## LuCdAsSe (P6_3mc), (10-10)-oriented surface
ML-r2SCAN+rVV10 results
E_vac − E_VBM: 5.17 eV

## YWN3 (Pca2_1), (010)-oriented surface
ML-r2SCAN results
E_vac − E_VBM: 5.98 eV

## Mg2AlO2N (I4/mmm), (301)-oriented surface
ML-r2SCAN results
E_vac − E_VBM: 4.12 eV

## yttrium oxyfluoride (R-3m), (0001)-oriented surface
ML-r2SCAN results
E_vac − E_VBM: 6.75 eV

## SrGd2Se4 (I-42d), (110)-oriented surface
ML-r2SCAN results
E_vac − E_VBM: 5.35 eV

## KC6O3VH4 (P2_1/c), (001)-oriented surface
ML-r2SCAN results
E_vac − E_VBM: 4.87 eV

## BaCaS2 (P4/n), (101)-oriented surface
ML-r2SCAN+rVV10 results
E_vac − E_VBM: 4.51 eV

## sodium metaphosphate (P-1), (110)-oriented surface
ML-r2SCAN+rVV10 results
E_vac − E_VBM: 6.78 eV

## Y6TeO12 (R-3), (0001)-oriented surface
ML-r2SCAN results
E_vac − E_VBM: 6.32 eV

## aluminium niobate (I4_1md), (100)-oriented surface
ML-r2SCAN results
E_vac − E_VBM: 7.89 eV

## K4MgF6 (R-3c), (11-20)-oriented surface
ML-r2SCAN+U results
E_vac − E_VBM: 6.58 eV

## Cd2Be3Se4S (P21), (101) surface
ML-r2SCAN+rVV10 results
E_vac − E_VBM: 6.32 eV

## Al3SbTe3 (R3m), (11-20) surface
ML-r2SCAN+rVV10 results
E_vac − E_VBM: 5.31 eV

## C28H32N6 (R-3), (10-11) surface
ML-r2SCAN+rVV10 results
E_vac − E_VBM: 4.95 eV

## Mg2P3O10 (P2_1/m), (010)-oriented surface
ML-r2SCAN+U results
E_vac − E_VBM: 8.09 eV

## InP2O2N3 (Cm), (31-1) surface
ML-r2SCAN results
E_vac − E_VBM: 6.14 eV

## Tl2TiVO6 (C2/m), (111)-oriented surface
ML-r2SCAN results
E_vac − E_VBM: 5.75 eV

## MgGaAsO4 (Imma), (121) surface
ML-r2SCAN results
E_vac − E_VBM: 5.71 eV

## K4BaCl6 (R-3c), (11-20) surface
ML-r2SCAN+rVV10 results
E_vac − E_VBM: 6.51 eV

## SnZr2O6 (C2/c), (100)-oriented surface
ML-r2SCAN results
E_vac − E_VBM: 7.36 eV

## NaBaAlS3 (P21/c), (001) surface
ML-r2SCAN+rVV10 results
E_vac − E_VBM: 5.05 eV

## Na4MgSi2Se6 (C2), (001)-oriented surface
ML-r2SCAN results
E_vac − E_VBM: 4.08 eV

## TlSbF4 (P2_1/c), (11-2)-oriented surface
ML-r2SCAN results
E_vac − E_VBM: 6.77 eV

## barium tetraborate (Pmn2_1), (010)-oriented surface
ML-r2SCAN results
E_vac − E_VBM: 6.13 eV